Learned estimates of DFT results.

When TiCu6Mg intermetallic in No. 12 is calculated with ML-r2SCAN, the reflectance (650 nm) is 61 %.